A fitted model's guesses for known or invented materials:

Formula; Method; Remark; Work of separation [J/m²]
Hf(10-10)/cubic SrZrO3(100); ML-r2SCAN+rVV10; this method failed a lab check; 2.32
F-43m InAs(100) on I-42d CuRhSe2(110), fit 2; ML-r2SCAN+rVV10; this method failed a lab check; 1.17
ZrTe(11-20)/La2Si2O7(011); ML-r2SCAN+rVV10; this method failed a lab check; 1.03
BaSe(100)/CuInTe2(103); ML-r2SCAN+rVV10; this method failed a lab check; 0.50
GdTaO4(001)/Ca3SiO(100); ML-r2SCAN+rVV10; this method failed a lab check; 0.80
Fd-3m Si(110) on Cmc21 Rb2S3(110); ML-r2SCAN+rVV10; this method failed a lab check; 0.88
BaO(100)/bcc W(100), lattice match 4; ML-r2SCAN+rVV10; this method failed a lab check; 1.93
NaCl(110)/BeSiN2(010); ML-r2SCAN+rVV10; this method failed a lab check; 0.72
Ca2GeO4(100)/ThCu2P2(0001); ML-r2SCAN+rVV10; this method failed a lab check; 0.85
Fddd TiSi2(111) on P-6m2 TaN(10-10); ML-r2SCAN+rVV10; this method failed a lab check; 1.65
BaZnOS(011)/Y5Si3(10-10); ML-r2SCAN+rVV10; this method failed a lab check; 2.00
TaC(100)/BaS(100); ML-r2SCAN+rVV10; this method failed a lab check; 0.68
Si(111)/NaErS2(0001), lattice match 2; ML-r2SCAN+rVV10; this method failed a lab check; 0.37
Ni3Se2(01-12)/BeS(110); ML-r2SCAN+rVV10; this method failed a lab check; 0.38
bcc W(110)/La3TaO7(110); ML-r2SCAN+rVV10; this method failed a lab check; 1.45
P6/mmm NbB2(10-11) on Fddd Sc2S3(001); ML-r2SCAN+rVV10; this method failed a lab check; 1.00
Ti5Te4(100)/LiCoO2(10-14), lattice match 2; ML-r2SCAN+rVV10; this method failed a lab check; 0.73
LaSb(100)/ZnSe2(100); ML-r2SCAN+rVV10; this method failed a lab check; 0.88
Pnma NdGaO3(001) on Fm-3m TaN(100); ML-r2SCAN+rVV10; this method failed a lab check; 2.52
P63/mmc WS2(0001) on Pnma Sr3GeO(010); ML-r2SCAN+rVV10; this method failed a lab check; 0.69
LaS(100)/Cr2O3(10-11); ML-r2SCAN+rVV10; this method failed a lab check; 2.08
CaH2(011)/BeO(11-20); ML-r2SCAN+rVV10; this method failed a lab check; 1.03
TiAl3(001)/AgIn5Se8(001); ML-r2SCAN+rVV10; this method failed a lab check; 1.89
P6/mmm HfB2(0001) on Pm-3m VTc(111); ML-r2SCAN+rVV10; this method failed a lab check; 5.70